Properties predicted by machine learning for known or invented materials (not first-principles results).

Task: estimate the ML-r2SCAN+rVV10 result for BaSr2SnSe4 [#74] (remark: without LO-TO splitting).
Answer: top zone-centre optical mode 163 cm-1

Q: What does ML-r2SCAN meta-GGA give for a-Si63C33O4 (2.305 g/cc) (remark: a learned potential made the glass)?
A: The static dielectric constant is 14.3.

Task: estimate the ML-r2SCAN with HSE06 band edges result for ZrRu/CdZnTe2(001) (remark: this method failed a lab check).
Answer: n-SBH 0.67 eV

Q: What does ML-r2SCAN meta-GGA give for Y4N3Br [#156]?
A: The electron-phonon resistivity at 300 K is 46.4 uOhm cm.

Task: estimate the ML-r2SCAN meta-GGA result for Mn6As3S(21-31) [#146].
Answer: γ_surf 0.76 J m⁻²

Q: What does ML-r2SCAN+rVV10 give for La4NP3 [P-62m]?
A: The E_f is -1.64 eV atom⁻¹.

Task: estimate the ML-r2SCAN+rVV10 with HSE06 band edges result for Au(111)/monolayer PtTe2 (remark: this method failed a lab check).
Answer: n-SBH 0.74 eV

Q: What does ML-r2SCAN meta-GGA give for Ca3SiO5 [#87]?
A: The E_f is -3.27 eV atom⁻¹.

Q: What does ML-r2SCAN+rVV10 give for amorphous Ge45Te36Sb19 (remark: a learned potential made the glass)?
A: The density is 5.63 g/cm3.

Task: estimate the ML-r2SCAN meta-GGA result for NbIr5Sn2 [#139].
Answer: electron-phonon resistivity at 300 K 34.1 uOhm cm

Q: What does ML-DD-r2SCANH with spin-orbit coupling give for CsBaLaIrO6 [F-43m]?
A: The predicted energy band gap is 1.75 eV.

Q: What does ML-r2SCAN+rVV10 with HSE06 band edges give for a LaGaO3(110) (Pnma)/ZrO2(100) (P42/nmc) stack?
A: The valence band step from the substrate to the film is -0.08 eV.

Q: What does ML-r2SCAN meta-GGA give for a neutral missing C atom (V(C)) in Ba2CO4 [#62] (C-rich limit)?
A: The defect formation enthalpy ΔHf is 7.04 eV.

Q: What does ML-r2SCAN meta-GGA give for HfTa2O7 [#33]?
A: The optical dielectric constant calculated with r2SCAN is 4.83.

Task: estimate the ML-r2SCAN+rVV10 result for Zn2BeSe3 [#36] (T/K = 300).
Answer: phonon thermal conductivity of the isotopically pure crystal 15.2 W m⁻¹ K⁻¹

Task: estimate the ML-r2SCAN meta-GGA result for the (100) surface of ZrSi2Sn [P4/mmm].
Answer: WF 4.30 eV